Q: What does ML-r2SCAN+rVV10 give for a (001)-oriented GeS3Sr surface in C2/m (from the bulk band edges)?
A: The valence band maximum below the vacuum level is 5.19 eV.

Task: estimate the ML model of a learned potential result for amorphous Si66Ta24La10 oxide.
Answer: mass density (ρ) 3.80 g/cc

Task: estimate the ML-r²SCAN result for MoP3Y in Imma.
Answer: shear modulus of elasticity 63 GPa

Q: What does ML-r2SCAN+rVV10 give for As2Ca2Mg in Cmc2_1 (temperature: 300 K)?
A: The lattice thermal conductivity without isotope scattering is 3.20 W m-1 K-1.

Q: What does ML-r2SCAN+rVV10 give for non-crystalline B33C39N28 (density 3.153 g/cm³) (remark: a learned potential made the glass)?
A: The per-atom formation energy is -0.06 eV/atom.

Task: estimate the ML-r²SCAN result for a (001)-oriented Bi5Cu2O12 surface in C2/m.
Answer: surface energy per unit area 0.43 J m-2

Q: What does ML-GGA-PBEsol give for Co2MnSr in Pmma?
A: The estimated E_gap is 0.00 eV.

Task: estimate the ML-r²SCAN result for a (010)-oriented B3CSc3 surface in Cmcm.
Answer: surface energy per unit area 1.32 J m-2

Task: estimate the ML-r2SCAN+rVV10 result for Ga3PtSr in I4mm.
Answer: estimated E_gap 0.00 eV

Task: estimate the ML-HSE result for SmGdCN2O2 in P-3m1.
Answer: ε∞ 3.78

Q: What does an ML model of an optimally tuned hybrid with spin-orbit coupling give for AgMg2GaSe4 in I-42m?
A: The estimated E_gap is 3.11 eV.

Q: What does ML-r²SCAN give for Mg16NbV7 in P-6m2?
A: The B0 is 54 GPa.

Task: estimate the ML-RPBE result for a (100)-oriented Ag2Se2SnTe2Zn surface in C2.
Answer: DFT-RPBE adsorption energy E_ads of H 1.01 eV

Task: estimate the ML-r2SCAN+rVV10 with HSE06 band edges result for monolayer WS2 on Nb(110) (remark: this method failed a lab check).
Answer: n-SBH 0.78 eV

Q: What does ML-r²SCAN give for ScGa on AlGaSb2(001)?
A: The energy per unit interface area is 0.17 J m-2.

Q: What does ML-r²SCAN give for non-crystalline (MgO)0.604(SiO2)0.297(Ta2O5)0.066(Al2O3)0.033 (remark: a learned potential made the glass)?
A: The ΔE_form is -2.95 eV/atom.